Estimates for ideal, clean interfaces

| formula | functional | remark | W_sep [J/m2] |
|---|---|---|---|
| film of orthorhombic Cu2SnTe3(010) on tetragonal Ba2ZrO4(110) | surrogate r²SCAN+rVV10 | this method failed a lab check: work of separation | 0.58 |
| film of cubic SrF2(110) on cubic CsPbCl3(110) | surrogate r²SCAN+rVV10 | - | 0.39 |
| Fm-3m Co(100) on I-43m Pd16S7(110) | surrogate r²SCAN+rVV10 | - | 3.05 |
| film of monoclinic TaSe3(001) on orthorhombic SrCaSn(100) | surrogate r²SCAN+rVV10 | this method failed a lab check: work of separation | 1.24 |